* P-31c Ti6O(10-10) contact to P6_3/m silicon nitride (10-10): ML-r2SCAN+rVV10 with HSE06 band edges (remark: this method failed a lab check) n-type SBH 2.90 eV
* In0.0625Al0.8125Ga0.125N/AlxGa1−xN (x = 0.125) heterojunction on GaN(0001): ML-HSE06 + SOC (remark: this method failed a lab check) valence band lineup (In0.0625Al0.8125Ga0.125N measured from Al0.125Ga0.875N) -0.37 eV